ML estimates for materials that may not exist

Compound, Space group, Case, Theory, Result
NaBaAgSiO4, P213, (210) surface, an ML model of the study of adsorption in HSE06+D4 (starting from r2SCAN's structures), adsorption energy of H by HSE06+D4 -0.46 eV
CeZn2Bi2(11-21) surface, P-3m1, -, ML-DFT-PBEsol, surface energy 0.50 J/m²